compound & method & result \\
\hline
β-ZrMo$_{2}$O$_{8}$ (20$\bar{1}$) on top of cubic RbF (100), fit 2 & ML-r2SCAN+rVV10 with HSE06 band edges & valence band offset (ZrMo$_{2}$O$_{8}$ relative to RbF) 0.1 eV \\
C2/m SrBi2O4(100) on Fd-3m Si(111) & ML-r2SCAN+rVV10 with HSE06 band edges & valence band offset (SrBi$_{2}$O$_{4}$ relative to Si) -2.0 eV \\
Fm-3m BaF2(110) on I41/amd ScPO4(100) & ML-r2SCAN+rVV10 with HSE06 band edges & valence band offset (BaF$_{2}$ relative to ScPO$_{4}$) -1.3 eV \\
P63mc GaN(10-10) on P-4m2 Si3Ge(112) [diamond structure (110)] & ML-r2SCAN+rVV10 with HSE06 band edges & valence band offset (GaN relative to Si$_{3}$Ge) -1.9 eV \\